Estimates only: a machine-learned model predicted what each named method would give, and no value below is a calculation or measurement. Some random noise has been added.

Note that the ML-predicted r2SCAN segregation energy (negative when the best interface site is more stable than a site inside the semiconductor) for one Nb atom in an interstitial position sitting between the a-Hf0.7Ga0.3O1.85 film and the SiGe3(001) surface (remark: an idealized interface; a learned potential made the glass) is -1.2 eV.
Our ML-predicted r2SCAN estimate of the interface segregation energy (referenced to the dopant inside the semiconductor, negative if the best interface site attracts it) for one Sb atom in place of a host Si atom in the interfacial region of Rh2Ge/silicon(001) (remark: an idealized interface) is -1.4 eV.
This section concerns the Mo3Ge (A15)/silicon(001) interface with the F_i defect (remark: an idealized interface), whose interface segregation energy in ML-predicted r2SCAN is -1.36 eV.
As for interstitial Ag at the interface of silicon(001) with an overlayer of gadolinium (remark: an idealized interface), the interface segregation energy (referenced to the dopant inside the semiconductor, negative if the best interface site attracts it) with ML-predicted r2SCAN comes out at about -1.7 eV.
The value we adopt for the ML-predicted r2SCAN dopant segregation energy (positive if the dopant prefers the semiconductor interior to every interface site) of a substitutional Se atom at the junction of Ta3Sn and silicon(111) (remark: an idealized interface) is -2.2 eV.
Entry for interstitial Fe at the plane of contact between trichromium silicide (A15) and SiGe(110) (remark: an idealized interface): ML-predicted r2SCAN segregation energy (energy change on moving the dopant from inside the semiconductor to its most stable interface site) = about -3.15 eV.
Method: ML-predicted r2SCAN; property: segregation energy (best interface site versus semiconductor bulk, negative values favour pile-up); structure: the trinickel silicide/germanium(110) interface with B on the Ge sublattice (remark: an idealized interface); value: about -0.5 eV.
ML-predicted r2SCAN puts the interface segregation energy for one Ga atom in place of a host Si atom at the junction of PtSn4 (relaxed from COD 1522862) and SiGe(110) (remark: an idealized interface) at -0.2 eV.
The table lists the ML-predicted r2SCAN interfacial segregation energy for the Fe interstitial placed at the TiPt8-on-silicon(110) interface (remark: an idealized interface) as about -1.50 eV.
For the segregation energy per dopant atom for interstitial vanadium at the interface between molybdenum disilicide and germanium(110) (remark: an idealized interface), the ML-predicted r2SCAN value is -1.8 eV.
The table lists the ML-predicted r2SCAN interface segregation energy for an interstitial Co atom sitting between the a-Al0.6Ti0.4O1.7 film and the silicon(001) surface (remark: an idealized interface; a learned potential made the glass) as -0.1 eV.
Checked the ML-predicted r2SCAN interfacial segregation energy (energy at the preferred interface site, taking the semiconductor interior as zero) for a single W interstitial at the interface between molybdenum and germanium(110) (remark: an idealized interface) and got -3.9 eV.
